Estimated by a model fitted to DFT

protactinium (101) on top of zinc fluoride (100) / surrogate r2SCAN+rVV10 (remark: this method failed a lab check: work of separation) / ideal work of separation: 2.93 J/m²
beryllium (10-10) on top of scandium diboride (11-20) / surrogate r2SCAN+rVV10 / ideal work of separation: 3.7 J/m²
diyttrium carbide (0001) on top of copper germanide (001) / surrogate r2SCAN+rVV10 / ideal work of separation: 2.76 J/m²
molybdenum (110) coating on fluorite-type barium fluoride (111) / surrogate r2SCAN+rVV10 (remark: this method failed a lab check: a work of adhesion's change between two substrates) / ideal work of separation: 0.67 J/m²